Machine-learning estimates, not calculations

When K at an interstitial site in the first coordination shell of a single As atom replacing Be in wurtzite BeO is calculated with ML-predicted HSE06, the binding energy (attraction positive) for As_Be(-3) + K_i(-1) → As_Be–K_i(-4) is 1.88 eV. We ran ML-predicted HSE06 on the nearest-neighbour configuration of Mn occupying one W site and one Sn atom in place of a host W atom in bulk 2H-WSe2 (remark: shallow levels aren't counted) and found that its position of the -1/-2 level above the VBM is 1.36 eV. When Si-site Sn with an adjacent Si vacancy in NiSi in Pnma (orthorhombic) is calculated with ML-predicted r2SCAN, the migration barrier is 1.87 eV. When N at a site normally held by Si adjacent to the F_Si substitutional defect in silicon is calculated with ML-estimated HSE06, the energy released by the reaction F_Si(0) + N_Si(0) → F_Si–N_Si(0) is 3.06 eV. When C at a P site paired with Ga at a P site in zinc-blende InP is calculated with estimated HSE06, the complex binding energy for total charge +1 is 0.98 eV. When the F_S-Ge_Mo complex in bulk 2H-MoS2 is calculated with ML-predicted HSE06 (remark: shallow levels aren't counted), the 0/-1 level, VBM-referenced is 0.31 eV. When a Cu atom occupying a Hf site next to a La_Hf substitution in monoclinic HfO2 in P21/c is calculated with estimated HSE06 (remark: shallow levels aren't counted), the transition level above valence band (0/-1) is 0.93 eV. When Cl occupying one Sb site paired with a vacancy left by a missing Sb atom at nearest-neighbour distance in zinc-blende GaSb in F-43m is calculated with surrogate HSE06, the binding energy of the pair in charge state -1 is 0.7 eV.